ML estimates for materials that may not exist.

With ML-r2SCAN with HSE06 band edges, we obtain for Ta5Si3/ZnS(001) (remark: this method failed a lab check) an electron barrier height of 1.16 eV.
Calculations on ZrVSi on InAlP2(001) with ML-r2SCAN with HSE06 band edges (remark: this method failed a lab check) yield an electron barrier height of 0.97 eV.